{"formula": "Si10H16Br4S", "sg": "C2/c", "xc": "ML-DFT (r2SCAN)", "r2SCAN gap without SOC [eV]": 3.02}
{"formula": "Sc3AsSe6", "sg": "Cm", "xc": "ML-DFT (r2SCAN)", "r2SCAN gap without SOC [eV]": 1.22}
{"formula": "Be2VN3", "sg": "Cmc21", "xc": "ML-DFT (r2SCAN)", "r2SCAN gap without SOC [eV]": 1.92}
{"formula": "CaPt2S4", "sg": "P2_1/m", "xc": "ML-DFT (r2SCAN)", "r2SCAN gap without SOC [eV]": 1.24}
{"formula": "CsEuAsSe3", "sg": "Cc", "xc": "ML-DFT (r2SCAN)", "r2SCAN gap without SOC [eV]": 0.41}
{"formula": "La2OI3", "sg": "C2/m", "xc": "ML-DFT (r2SCAN)", "r2SCAN gap without SOC [eV]": 0.81}
{"formula": "ordered KMgSb0.5P0.5", "sg": "P4mm", "xc": "ML-DFT (r2SCAN)", "r2SCAN gap without SOC [eV]": 1.74}
{"formula": "YBi7Pd6O24", "sg": "P-1", "xc": "ML-DFT (r2SCAN)", "r2SCAN gap without SOC [eV]": 0.71}
{"formula": "Sr6AsP2F3", "sg": "C2/m", "xc": "ML-DFT (r2SCAN)", "r2SCAN gap without SOC [eV]": 1.65}
{"formula": "BaPuCdCl8", "sg": "Pnma", "xc": "ML-DFT (r2SCAN)", "r2SCAN gap without SOC [eV]": 1.19}
{"formula": "BaCaZr2Ge4O14", "sg": "P-1", "xc": "ML-DFT (r2SCAN)", "r2SCAN gap without SOC [eV]": 4.64}
{"formula": "CsAs4F13", "sg": "I-4", "xc": "ML-DFT (r2SCAN)", "r2SCAN gap without SOC [eV]": 5.85}